{"compound": "(110)-oriented defect chalcopyrite MgGa2Se4 surface", "system": "from the bulk band edges", "method": "ML-r2SCAN+rVV10", "VBM depth below vacuum [eV]": 6.67}
{"compound": "Fm-3m TbTe(100) on P4mm PbTiO3(100)", "method": "ML-r2SCAN+rVV10", "remark": "this method failed a lab check", "ideal work of separation [J/m^2]": 1.42}
{"compound": "Pd5B2(11-1)/ferroelectric orthorhombic ZrO2(110) Schottky contact, coincidence cell 2", "method": "ML-r2SCAN+rVV10 with HSE06 band edges", "remark": "this method failed a lab check", "barrier height ΦBn [eV]": 2.07}
{"compound": "Ga0.9Al0.1O1.95/1L WSe2 gate stack", "method": "ML-r2SCAN with hybrid band edges", "remark": "a learned potential made the glass; this method failed a lab check", "CBO (Ga0.9Al0.1O1.95 relative to WSe2) [eV]": -0.62}
{"compound": "Ti7MnGa8O16", "space_group": "R-3m", "method": "ML-r2SCAN+U+rVV10", "formation enthalpy [eV per atom]": -2.27}
{"compound": "ZrZnSbN", "space_group": "P4/nmm", "method": "ML-HSE06", "estimated band-gap energy [eV]": 0.09}
{"compound": "P-3m1 HfSe2(0001) on C2/c Y2SiO5(10-1)", "method": "ML-r2SCAN+rVV10 with HSE06 band edges", "valence-band edge of HfSe2 above that of Y2SiO5 [eV]": 1.91}
{"compound": "amorphous 63.9Al2O3–31.1SiO2–4.9PbO (mol%)", "method": "ML-r2SCAN+rVV10", "remark": "a learned potential made the glass", "Young's modulus [GPa]": 130}